Estimates, from a fitted model

Columns: ML-estimated bandgap [electron volts]; ML-estimated volume per atom [Å³/atom]
KTmTe2 is 2.43 34
PtSe0.06S1.94 is 0.90 18.4
SrLa0.94Ga0.06Al3O7 is 6.06 13.6
RbMn3B3O10 is 1.73 11.4
OPdSe is 1.08 16.6
C2/c CrHg5S6 is 1.32 23
Sb0.44SO0.56 is 2.37 21
Pm-3m Cs2Sn2Br3F3 is 2.79 31
Zn2SnTe2Se2 is 1.27 28
monoclinic In8S3.83Te11.17 (C2/c) is 1.20 31
NaHf2N3 is 2.69 12.8
NaNdW2O8 is 4.28 13.2
ReTe2.92Pd0.08Br5 is 1.05 32
Sn0.13TePb0.87 is 0.18 33
GeBi2.6Sb1.4Te7 is 0.23 32
Hf0.7Zr0.3O2 is 5.25 11.6
Mg2Ge0.62Si0.38 is 0.73 22
Hg0.9Be0.1Te is 0.25 32
SbS2 is 1.65 24
Al1.98Cr0.02O3 is 5.92 8.6
CsGeCO3F is 5.44 17.6
Sr0.92Ba0.08S is 4.15 28
Sr2.7Ca0.3Co2O6 is 1.31 13.2
As0.99P0.01S is 2.38 25
Pb0.98Ba0.02O is 2.33 19.8
Zn1.9Ca0.1SiO4 is 5.36 12.4
AgZn2BSe4 is 2.39 21
TlSm(AsS3)2 is 1.91 24
monoclinic K0.06Na0.94InS2 (C2/c) is 2.80 21
RbSb3(SeO6)2 is 3.85 15.1
Y2Ti2Se5S2 is 0.38 23
Ba3Er2(TaSe4)4 is 1.09 27